About these data: all values are estimated by a machine-learned model of the named method and are neither calculated nor measured. Some random noise has been added.

For a system consisting of substitutional Sb on the Ge site at the interface of pentatitanium trisilicide (Mn5Si3 type) on germanium(100) (remark: an idealized interface), the surrogate r2SCAN meta-GGA segregation energy (energy change on moving the dopant from inside the semiconductor to its most stable interface site) is -1.5 eV.
The surrogate r2SCAN meta-GGA data give the dopant segregation energy (best interface site relative to the semiconductor interior, negative if the interface is preferred) for Be at a site normally held by Si at an interface site in the Y3Ge5 (AlB2 type with ordered vacancies)/silicon(111) stack (remark: an idealized interface) as about -1.5 eV.
[surrogate HSE06 hybrid DFT] The association energy (neutral pair from neutral constituents, isolated defects minus complex) for N_i-Cl_O in θ-Al2O3 (No. 12) is 2.48 eV.
The predicted complex binding energy for neutral pair from neutral constituents (energy cost of separating the pair) for a defect pair of a substitutional Sr impurity and a substitutional Mo impurity in diamond cubic silicon (Fd-3m, cubic), using surrogate HSE06 hybrid DFT, is 2.6 eV.
The neutral-interstitial binding energy for the complex formed when an extra Ni atom between lattice sites joins a vacancy with one Mg on neighbouring lattice sites in diamond-cubic Ge (Fd-3m), according to surrogate HSE06 hybrid DFT, is 1.9 eV.
In the surrogate r2SCAN meta-GGA description of the Nb_i defect at an interface site in the amorphous niobium pentoxide/silicon(100) stack (remark: an idealized interface; a learned potential made the glass), the segregation energy per atom (most stable interface position minus a position inside the semiconductor) is -0.56 eV.
